Al0.3125In0.6875As/indium phosphide heterojunction on a (110) CdSe substrate | ML-HSE06+SOC (remark: this method failed a lab check) | CBO (InP − In0.6875Al0.3125As): 0.01 eV
Ga0.5In0.5Sb/In0.0625Al0.5Ga0.4375Sb heterojunction on a (110) MgS0.5Te0.5 substrate | ML-HSE06+SOC (remark: this method failed a lab check) | CBO (In0.0625Al0.5Ga0.4375Sb − In0.5Ga0.5Sb): 0.36 eV
Ga0.4375Al0.5625As/magnesium selenide heterojunction on a (110) Ge substrate | ML-HSE06+SOC (remark: this method failed a lab check) | CBO (MgSe − Al0.5625Ga0.4375As): -0.11 eV
Ga0.5625Al0.4375As/Ga0.25In0.75As heterojunction on a (001) GaP substrate | ML-HSE06+SOC (remark: this method failed a lab check) | CBO (In0.75Ga0.25As − Al0.4375Ga0.5625As): -0.68 eV
In0.1875Al0.8125As/Al0.3125Ga0.6875P0.625Sb0.375 on GaAs(001) | ML-HSE06+SOC (remark: this method failed a lab check) | CBO (Al0.3125Ga0.6875P0.625Sb0.375 − In0.1875Al0.8125As): 0.13 eV
gallium arsenide/MgSe0.1875S0.8125 heterojunction on a (001) MgS substrate | ML-HSE06+SOC (remark: this method failed a lab check) | CBO (MgS0.8125Se0.1875 − GaAs): 0.46 eV
aluminum arsenide/Ge0.75Si0.25 heterojunction on a (001) Si0.15625Ge0.84375 substrate | ML-HSE06+SOC (remark: this method failed a lab check) | CBO (Si0.25Ge0.75 − AlAs): 0.05 eV
GaP0.5Sb0.5/Al0.5625Ga0.4375As0.875Sb0.125 on GaAs(001) | ML-HSE06+SOC (remark: this method failed a lab check) | CBO (Al0.5625Ga0.4375As0.875Sb0.125 − GaP0.5Sb0.5): -0.06 eV